# Learned estimates of DFT results for possibly hypothetical materials

When Zn₇Te₇H₂₈C₂₀N₁₆ (P2₁) is calculated with ML-r2SCAN+SOC, the SOC-induced spin-splitting parameter α (conduction band) is 0.1132 eV Å.
When As₂P (P1) is calculated with ML-r2SCAN+SOC, the SOC-induced spin-splitting parameter α (conduction band) is 0.1868 eV Å.
When Rb₂TiTeO₆ (R3) is calculated with ML-r2SCAN+SOC, the SOC-induced spin-splitting parameter α (conduction band) is 0.0554 eV Å.
When RuGeTe (P21) is calculated with ML-r2SCAN+SOC, the SOC-induced spin-splitting parameter α (conduction band) is 0.2824 eV Å.
When C₁₅H₁₇ClN₂ (P1̄) is calculated with ML-r2SCAN+SOC, the SOC-induced spin-splitting parameter α (conduction band) is 0.0000 eV Å.
We ran ML-r2SCAN+SOC on Li₂KIn₃F₁₂ (R3̄m) and found that its SOC-induced spin-splitting parameter α (conduction band) is 0.0000 eV Å.
We ran ML-r2SCAN+SOC on K₂Rb₄Mg₉Se₈S₄ (Pmm2) and found that its SOC-induced spin-splitting parameter α (conduction band) is 0.0713 eV Å.
When Al₅I₂N₃O₂₀ (Pbca) is calculated with ML-r2SCAN+SOC, the SOC-induced spin-splitting parameter α (conduction band) is 0.0000 eV Å.
We ran ML-r2SCAN+SOC on Ca₃Lu₂Si₃O₁₂ (Ia3̄d) and found that its SOC-induced spin-splitting parameter α (conduction band) is 0.0000 eV Å.
We ran ML-r2SCAN+SOC on C₁₀H₁₃NOS (P1̄) and found that its SOC-induced spin-splitting parameter α (conduction band) is 0.0000 eV Å.
When AgPo₂Br (P2₁/c) is calculated with ML-r2SCAN+SOC, the SOC-induced spin-splitting parameter α (conduction band) is 0.0000 eV Å.
When Rb₃SrNp₂Te₂O₁₃ (R3̄m) is calculated with ML-r2SCAN+SOC, the SOC-induced spin-splitting parameter α (conduction band) is 0.0000 eV Å.